ML estimates for possibly hypothetical materials.

ML-r²SCAN+rVV10 with HSE06 band edges run on Ni(001)–LaOBr(001) interface finished: electron Schottky barrier = 1.42 eV
ML-r²SCAN+rVV10 with HSE06 band edges run on CuPd(110)–Li2O(110) interface finished: electron Schottky barrier = 3.97 eV
ML-r²SCAN+rVV10 with HSE06 band edges run on Ag(001)–Li2SiO3(100) interface finished: electron Schottky barrier = 3.43 eV
ML-r²SCAN+rVV10 with HSE06 band edges run on Sn(100)–PbF2(111) interface finished: electron Schottky barrier = 2.12 eV
ML-r²SCAN+rVV10 with HSE06 band edges run on Fe(110)–KMgF3(110) interface finished: electron Schottky barrier = 3.24 eV
ML-r²SCAN+rVV10 with HSE06 band edges run on CuPd(110)–AlN(11−20) interface finished: electron Schottky barrier = 3.30 eV
ML-r²SCAN+rVV10 with HSE06 band edges run on Nb(110)–SnO2(101) interface finished: electron Schottky barrier = -0.33 eV
ML-r²SCAN+rVV10 with HSE06 band edges run on Mg(0001)–LiGaO2(100) interface finished: electron Schottky barrier = 0.79 eV
ML-r²SCAN+rVV10 with HSE06 band edges run on Sc(0001) on BaWO4(101) (scheelite structure) finished: electron Schottky barrier = 0.93 eV
ML-r²SCAN+rVV10 with HSE06 band edges run on Rh(111) on In2O3(110) (bixbyite structure) finished: electron Schottky barrier = 0.09 eV
ML-r²SCAN+rVV10 with HSE06 band edges run on Rh(111)–YPO4(100) interface finished: electron Schottky barrier = 4.04 eV
ML-r²SCAN+rVV10 with HSE06 band edges run on TiN(001)–β-silicon nitride-structured Si3N4(0001) interface finished: electron Schottky barrier = 3.44 eV
ML-r²SCAN+rVV10 with HSE06 band edges run on Sb(0001)–ZrSiO4(100) interface finished: electron Schottky barrier = 2.04 eV
ML-r²SCAN+rVV10 with HSE06 band edges run on Re(0001)–Sr2TiO4(001) interface finished: electron Schottky barrier = 0.31 eV
ML-r²SCAN+rVV10 with HSE06 band edges run on Al(111)–polar orthorhombic hafnia-structured ZrO2(110) interface finished: electron Schottky barrier = 1.32 eV
ML-r²SCAN+rVV10 with HSE06 band edges run on Bi(0001)–LiCl(110) interface finished: electron Schottky barrier = 4.08 eV
ML-r²SCAN+rVV10 with HSE06 band edges run on TiN(001)–YF3(001) interface finished: electron Schottky barrier = 2.89 eV
ML-r²SCAN+rVV10 with HSE06 band edges run on Cu(001)–MgGa2O4(001) interface finished: electron Schottky barrier = 1.44 eV
ML-r²SCAN+rVV10 with HSE06 band edges run on Sb(0001)–Sr-terminated SrHfO3(101) interface finished: electron Schottky barrier = 3.75 eV
ML-r²SCAN+rVV10 with HSE06 band edges run on CuZn(110)–NaTaO3(001) interface finished: electron Schottky barrier = 0.23 eV
ML-r²SCAN+rVV10 with HSE06 band edges run on CoAl(110)–Nb2O5(100) interface finished: electron Schottky barrier = 0.49 eV
ML-r²SCAN+rVV10 with HSE06 band edges run on Nb(110)–rutile-structured GeO2(101) interface finished: electron Schottky barrier = 0.37 eV
ML-r²SCAN+rVV10 with HSE06 band edges run on Os(0001)–baddeleyite-structured ZrO2(111) interface finished: electron Schottky barrier = 1.75 eV
ML-r²SCAN+rVV10 with HSE06 band edges run on TiN(001)–Sr-terminated SrHfO3(101) interface finished: electron Schottky barrier = 1.23 eV
ML-r²SCAN+rVV10 with HSE06 band edges run on W(110)–ZnTiO3(10−14) interface finished: electron Schottky barrier = 1.16 eV
ML-r²SCAN+rVV10 with HSE06 band edges run on Ce(001) on CaF2(110) (fluorite structure) finished: electron Schottky barrier = 2.33 eV
ML-r²SCAN+rVV10 with HSE06 band edges run on Pt(111)–CeO2(110) interface finished: electron Schottky barrier = 1.20 eV
ML-r²SCAN+rVV10 with HSE06 band edges run on CuAu(101)–YTaO4(−111) interface finished: electron Schottky barrier = 2.03 eV
ML-r²SCAN+rVV10 with HSE06 band edges run on Be(0001)–LaScO3(001) interface finished: electron Schottky barrier = 2.02 eV
ML-r²SCAN+rVV10 with HSE06 band edges run on Al3Sc(111)–SrHfO3(001) interface finished: electron Schottky barrier = 1.43 eV
ML-r²SCAN+rVV10 with HSE06 band edges run on Fe(110)–ZrO2-terminated BaZrO3(001) interface finished: electron Schottky barrier = 1.34 eV
ML-r²SCAN+rVV10 with HSE06 band edges run on Na(110) on In2O3(11−20) (corundum structure) finished: electron Schottky barrier = -0.74 eV